| formula | symmetry | case | functional | remark | result |
|---|---|---|---|---|---|
| Sr2Ta6SiO19(010) surface | P2_1 | - | ML-DFT-r2SCAN | - | surface energy 1.22 J/m² |
| GeRuPb7Au2C2 | Amm2 | (001) surface | ML-DFT-r2SCAN | - | work function 3.75 eV |
| amorphous GeSe (atomic ratio Ge:Se = 56:44) | - | - | an ML model of a learned potential | - | density 4.69 g/cm³ |
| V3Cu4PO16 | Cmcm | 300 K | ML-r2SCAN+U | - | isotopically pure lattice thermal conductivity 4.3 W/(m K) |
| film of cubic scandium fluoride (110) on rhombohedral BiAlO3(11-20) | - | - | ML-r2SCAN+rVV10 with HSE06 band edges | - | valence offset (film less substrate) -3.13 eV |
| a-SiO2 covered by Au3W | - | - | ML-DFT-r2SCAN | a learned potential made the glass | unrelaxed work of separation 0.11 J/m² |
| F-43m TaRuSb(100) on Pbam PbZrO3(100), fit 3 | - | - | ML-r2SCAN+rVV10 | this method failed a lab check | work of separation 1.32 J/m² |
| bismuth oxyiodide monolayer/tantalum disulfide interface | - | - | ML-r2SCAN+rVV10 | - | unrelaxed work of separation 0.25 J/m² |
| TiRhSi | Pnma | rhodium–titanium anti-site defect pair, charge: 0 | ML-DFT-r2SCAN | - | energy to exchange two nearby atoms 1.52 eV |
| AlGaN2(000-1) contacted by nickel diantimonide | - | - | ML-DFT-r2SCAN | - | interface energy 2.07 J/m² |
| La3YZr4O14 | R-3m | - | ML-DFT-r2SCAN | without LO-TO splitting | highest zone-center phonon frequency 740 cm⁻¹ |
| Pt2Si on AlP(001) | - | - | ML-DFT-r2SCAN | - | interface energy 0.71 J/m² |
| V4SbAsS2 | P2/m | - | ML-DFT-r2SCAN | - | bulk modulus 84 GPa |
| In0.375Ga0.625As0.8125Sb0.1875/In0.6875Ga0.3125As0.5P0.5 heterostructure, (110) orientation, at the in-plane lattice constant of GaAs0.625Sb0.375 | - | - | ML-HSE06 with spin–orbit coupling | this method failed a lab check | hole barrier from the first layer into the second 0.46 eV |
| barium titanate/LaAlxSc1−xO3 (x = 0.5) heterostructure, (001) orientation, at the in-plane lattice constant of Ba0.5Pb0.5TiO3 | - | - | an ML model of a dielectric-dependent hybrid with spin–orbit coupling | this method failed a lab check | hole barrier from the first layer into the second 0.30 eV |
| V3CrAl2 | Cmmm | (111) surface | ML-RPBE | - | adsorption energy of H by RPBE -0.85 eV |
| ordered ZnSi0.75Ge0.25As2 | Pmmm | Ge antisite on the Zn site | ML-r2SCAN+rVV10 with HSE06 band edges | further charges may be stable | transition level above valence band (+1/0) 0.54 eV |
| In0.1875Al0.125Ga0.6875As/In0.4375Al0.3125Ga0.25As heterostructure, (001) orientation, at the in-plane lattice constant of InP | - | - | ML-HSE06 with spin–orbit coupling | this method failed a lab check | hole barrier from the first layer into the second 0.20 eV |
| orthorhombic platinum silicide (101) contact to cubic strontium telluride (100) | - | - | ML-r2SCAN+rVV10 with HSE06 band edges | this method failed a lab check | electron barrier 1.03 eV |
| film of cubic zinc selenide (110) on cubic rubidium fluoride (100) | - | - | ML-r2SCAN+rVV10 with HSE06 band edges | - | valence offset (film less substrate) 2.26 eV |
| LuZnIn2AgS6 | Imma | - | ML-DFT-r2SCAN | - | estimated band gap 0.95 eV |
| Sc2Rh3Ga9 | C2/c | - | ML-DFT-r2SCAN | - | formation energy -0.71 eV per atom |
| amorphous SbSe (atomic ratio Sb:Se = 45:55) | - | - | ML-r2SCAN+D3 | a learned potential made the glass | formation energy -0.16 eV/atom |
| monolayer WSe2 on ZrSiTe | - | - | ML-r2SCAN+rVV10 with HSE06 band edges | this method failed a lab check | electron barrier 1.43 eV |
| AlxGa1−xAs (x = 0.0625)/GaAs1−xPx (x = 0.0625) heterostructure, (001) orientation, at the in-plane lattice constant of In0.5625Al0.4375P | - | - | ML-HSE06 with spin–orbit coupling | this method failed a lab check | electron barrier from the first layer into the second -0.01 eV |
| amorphous Ga25.2Zn10.1In6.7O58 | - | - | ML-DFT-r2SCAN | a learned potential made the glass | static dielectric constant 12.5 |
| Co3Sb2As | Immm | - | ML-DFT-HSE06 | - | estimated band gap 0.00 eV |
| amorphous CoMoWB (atomic ratio Co:Mo:W:B = 59:6:5:30) | - | - | ML-DFT-r2SCAN | a learned potential made the glass | density 9.13 g/cm³ |
| β-Al1.25In0.5Ga0.25O3/β-(InxGa1−x)2O3 (x = 0.25) heterostructure, (010) orientation, at the in-plane lattice constant of β-Ga2O3 | - | - | an ML model of a dielectric-dependent hybrid with spin–orbit coupling | this method failed a lab check | hole barrier from the first layer into the second -0.18 eV |
| Na8As2Te | Immm | - | ML-r2SCAN+rVV10 | - | estimated band gap 0.90 eV |
| InSi3N5 | Cc | - | ML-DFT-r2SCAN | - | mean lattice thermal conductivity with one isotope of each element at 300 K by the Boltzmann equation in r2SCAN 13.8 W/(m K) |
| Y4PbBi2 | Cmcm | (130) surface | ML-DFT-r2SCAN | - | work function 3.55 eV |